Rough figures, taken from calculations and perturbed at random.

Going by approximate r2SCAN, the most negative segregation energy for I in Ti at 500 K should be -0.69 eV.
Next is tellurium in nickel at 800 K, where approximate r2SCAN puts the most negative segregation energy at about -0.95 eV.
Approximate r2SCAN | calcium in copper at 550 K | most negative segregation energy | -1.3 eV
Density functional theory with approximate r2SCAN puts the most negative segregation energy for nitrogen in ruthenium at 400 K at -2.02 eV.
Result for Al in hcp Co at 800 K, approximate r2SCAN level, most negative segregation energy: -0.52 eV.
Going by approximate r2SCAN, the most negative segregation energy for lead in nickel at 900 K should be about -1.7 eV.
Approximate r2SCAN most negative segregation energy for Ba in Pd at 850 K: -1.6 eV.
Based on approximate r2SCAN, the most negative segregation energy for Tl in Cu at 650 K is estimated at -1.1 eV.
If you need the most negative segregation energy for rhodium in cobalt at 700 K, approximate r2SCAN gives -0.71 eV.
Note on Zn in Al at 850 K: most negative segregation energy with approximate r2SCAN is about -0.32 eV.
According to approximate r2SCAN, the most negative segregation energy for silicon in molybdenum at 600 K equals about -1.42 eV.
With approximate r2SCAN, the most negative segregation energy for selenium in aluminum at 600 K is about -1.53 eV.
Here the most negative segregation energy for Pd in Ru at 500 K is given by approximate r2SCAN as -0.32 eV.
The approximate r2SCAN data give the most negative segregation energy for zirconium in ruthenium at 850 K as -1.0 eV.
System: platinum in nickel at 550 K; functional: approximate r2SCAN; most negative segregation energy: about -0.66 eV.
In this work, the most negative segregation energy for Hg in Ag at 650 K at the approximate r2SCAN level is about -0.3 eV.
The most negative segregation energy obtained with approximate r2SCAN for tin in cobalt at 400 K is about -1.2 eV.
